Approximate values from a learned model for known or invented materials (not first-principles results)

I41/amd HfSiO4(100) on R-3m CdCl2(0001) | ML-r2SCAN+rVV10 with HSE06 band edges | valence offset (film less substrate) -0.27 eV
amorphous Ge39P8Se53 | ML-r2SCAN with HSE06's shift (remark: a learned potential made the glass; this method failed a lab check) | predicted Tauc gap 1.14 eV